Machine-learning estimates, not calculations

We ran ML-predicted HSE06 on iron at an aluminum site next to a Fe_i interstitial in α-Al2O3 and found that its stabilization energy of the pair in Fe_Al(-1) + Fe_i(0) → Fe_Al–Fe_i(-1) is 0.89 eV.
We ran ML-HSE06 on the nearest-neighbour configuration of an interstitial Cr atom and Cl at an interstitial site in zinc-blende InP and found that its binding energy for E_F pinned at mid-gap is 0.64 eV.
We ran ML-predicted HSE06 on a complex of substitutional Sb on the Ge sublattice and a Ta atom occupying a Ge site in rutile GeO2 and found that its binding energy at E_F = the valence band's top is -0.31 eV.
We ran ML-estimated HSE06 on a nearest-neighbor pair of a Mn_i interstitial and a H interstitial in monoclinic HfO2 and found that its pair binding energy (H_i(-1) + Mn_i(-1) → H_i–Mn_i(-2)) is 0.1 eV.
We ran ML-predicted HSE06 on Mg on Y's site next to Ta on Y's site in cubic Y2O3 [Ia-3] and found that its energy released by the reaction Mg_Y(-1) + Ta_Y(+2) → Mg_Y–Ta_Y(+1) is 0.75 eV.
When Ga on Hf's site next to La on Zr's site in Hf0.5Zr0.5O2 in hafnia's polar orthorhombic form, with Hf and Zr in alternate (001) planes is calculated with estimated HSE06, the binding energy for Ga_Hf(-1) + La_Zr(-1) → Ga_Hf–La_Zr(-2) is 0.15 eV.
We ran ML-estimated HSE06 on a single N interstitial next to Nb on the Ga sublattice in alpha-GaN and found that its binding energy (positive if they attract) (Nb_Ga(+2) + N_i(+1) → Nb_Ga–N_i(+3)) is -0.95 eV.
We ran ML-HSE06 on interstitial H and an interstitial F atom side by side in diamond and found that its binding energy for F_i(-1) + H_i(0) → F_i–H_i(-1) is 0.51 eV.
We ran ML-estimated HSE06 on the As_Sn-N_O pair in litharge-type SnO and found that its neutral complex dissociation energy is 1.09 eV.
We ran surrogate HSE06 on the first-neighbour pair formed by interstitial O and an interstitial Ga atom in beta-Ga2O3 [C2/m] and found that its pair binding energy for a Fermi level at mid-gap is 1.2 eV.
When an extra Na atom between lattice sites directly beside F occupying one O site in low quartz (SiO2) is calculated with estimated HSE06, the stabilization energy of the pair in F_O(-1) + Na_i(-1) → F_O–Na_i(-2) is 0.1 eV.
When a cobalt interstitial beside substitutional barium on the zirconium sublattice in baddeleyite (ZrO2) is calculated with ML-estimated HSE06, the stabilization energy of the pair in Ba_Zr(-2) + Co_i(+1) → Ba_Zr–Co_i(-1) is 0.75 eV.